{"formula": "rhombohedral InSe(0001) on top of cubic SrF2(111)", "xc": "ML-r²SCAN+rVV10", "shortest nearest-neighbor distance across the interface [Å]": 3.19}
{"formula": "MnNa4O6Rh", "sg": "C2", "xc": "ML-r²SCAN+U shifted to the HSE06 gap", "optical absorption edge at 1 μm⁻¹ (direct transitions only) [eV]": 1.80}
{"formula": "Ni9PdZr2", "sg": "P4/mmm", "xc": "ML-r2SCAN", "second-order elastic constant C44 [GPa]": 104.6}
{"formula": "Ca2InIr2O3", "sg": "P-1", "xc": "ML-r2SCAN", "σ_abs/V for a small spherical nanoparticle in water at λ = 400–700 nm [μm²/μm³]": 22.6}